Machine-learning estimates for materials that may not exist (not first-principles results)

| crystal | space group | case | theory | change of net moment [μB] |
|---|---|---|---|---|
| Tl10Ni3Cl16 | P1 | neutral Ni vacancy, Ni-rich | ML-r2SCAN+rVV10 | 0.87 |
| PdNb4S8 | P63/mmc | neutral S vacancy, S-rich | ML-r²SCAN | 0.02 |
| MnSiO3 | P-1 | neutral Mn vacancy, Mn-rich | ML-r2SCAN+U | 3.20 |
| SrSi<sub>6</sub>N<sub>8</sub> | Imm2 | neutral V<sub>Si</sub> center, Si-rich | ML-r²SCAN | 0.65 |